Estimated by a model fitted to DFT

CoPt(001)/TaP(103) junction; ML-estimated r2SCAN+rVV10; work of interfacial separation: 4.1 J/m²
DyH2(110)/Cu2GeTe3(010) junction; ML-estimated r2SCAN+rVV10; work of interfacial separation: 1.3 J/m²
I-4 Ni3P(110) on Fm-3m NiSi2(110); ML-estimated r2SCAN+rVV10; work of interfacial separation: 2.5 J/m²
HfSi(001)/Zr2Se(110) junction; ML-estimated r2SCAN+rVV10; work of interfacial separation: 3.3 J/m²
Sr3Ti2O7(001)/LiI(100) junction; ML-estimated r2SCAN+rVV10; work of interfacial separation: 0.4 J/m²
NiSi(001)/cubic TaN(100) junction; ML-estimated r2SCAN+rVV10; work of interfacial separation: 2.3 J/m²
Pm-3n V3Sb(110) on P6/mmm NbAu2(11-20); ML-estimated r2SCAN+rVV10; work of interfacial separation: 4.4 J/m²
Im-3m Ra(110) on Im-3 IrAs3(110); ML-estimated r2SCAN+rVV10 (remark: this method failed a lab check: work of separation); work of interfacial separation: 2 J/m²
R-3 ScCl3(0001) on P63/mmc MoS2(0001); ML-estimated r2SCAN+rVV10; work of interfacial separation: 0.2 J/m²
La3TaO7(110)/Ag3AsS4(010) junction; ML-estimated r2SCAN+rVV10; work of interfacial separation: 0.8 J/m²
Fe(110) on TiC(110) (rock salt structure); ML-estimated r2SCAN+rVV10 (remark: this method has passed no lab check, and failed one on pairs that react); work of separation (WoS): 4.7 J/m²
HoHg(111)/W2C(010) junction; ML-estimated r2SCAN+rVV10; work of interfacial separation: 3.8 J/m²
NdMg2(110)/PtAs2(110) junction; ML-estimated r2SCAN+rVV10 (remark: this method failed a lab check: work of separation); work of interfacial separation: 2.8 J/m²
P63/mmc Tl(0001) on P63mc AlN(0001)A; ML-estimated r2SCAN+rVV10 (remark: this method failed a lab check: work of separation); work of interfacial separation: 1.5 J/m²
Mo2N(001)/NiGe(011) junction; ML-estimated r2SCAN+rVV10; work of interfacial separation: 2.5 J/m²
TmAu(100)/SrBi2Ta2O9(100) junction; ML-estimated r2SCAN+rVV10 (remark: this method failed a lab check: work of separation); work of interfacial separation: 3.4 J/m²
Ba3Nb2O8(01-12)/ThOS(001) junction; ML-estimated r2SCAN+rVV10; work of interfacial separation: 0.9 J/m²
Ir2Si(100)/α-W(110) junction; ML-estimated r2SCAN+rVV10; work of interfacial separation: 5.5 J/m²
TaAs(103)/trigonal La2O3(0001) junction; ML-estimated r2SCAN+rVV10 (remark: this method failed a lab check: work of separation); work of interfacial separation: 1.2 J/m²
TaAs(101)/Sn(110) junction; ML-estimated r2SCAN+rVV10; work of interfacial separation: 1.9 J/m²
Be(0001) coating on Sr2TiO4(001) (K2NiF4 type); ML-estimated r2SCAN+rVV10 (remark: this method failed a lab check: a work of adhesion's change between two substrates); work of separation (WoS): 1.1 J/m²
Na(100)/ScN(100) junction; ML-estimated r2SCAN+rVV10 (remark: this method failed a lab check: work of separation); work of interfacial separation: 0.5 J/m²
Ta(100)/Tl(0001) junction; ML-estimated r2SCAN+rVV10; work of interfacial separation: 2.2 J/m²
AlB2-type YSi2(10-11)/monoclinic Al2O3(100) junction; ML-estimated r2SCAN+rVV10 (remark: this method failed a lab check: work of separation); work of interfacial separation: 0.3 J/m²
P6/mmm ThIr5(11-21) on P6/mmm YB2(10-11); ML-estimated r2SCAN+rVV10; work of interfacial separation: 4.2 J/m²
Pm-3m LiTl(111) on I-42d CuGaS2(110); ML-estimated r2SCAN+rVV10 (remark: this method failed a lab check: work of separation); work of interfacial separation: 1.1 J/m²
OsAl2(001)/YPtSb(110) junction; ML-estimated r2SCAN+rVV10; work of interfacial separation: 2.3 J/m²
NdGa2(10-11)/Ni3Sn4(001) junction; ML-estimated r2SCAN+rVV10; work of interfacial separation: 2 J/m²
Cmce Ga(111) on P6/mmm LaZn5(10-10); ML-estimated r2SCAN+rVV10; work of interfacial separation: 2.3 J/m²
ScB2(11-20)/TaB(111) junction; ML-estimated r2SCAN+rVV10; work of interfacial separation: 4.1 J/m²
NiAl(110) coating on Sn-terminated CaSnO3(010) (orthorhombic perovskite type); ML-estimated r2SCAN+rVV10 (remark: this method failed a lab check: a work of adhesion's change between two substrates); work of separation (WoS): 2.2 J/m²
P-62m TaN(10-10) on P63/mcm Sc5Ge3(10-10); ML-estimated r2SCAN+rVV10; work of interfacial separation: 3.7 J/m²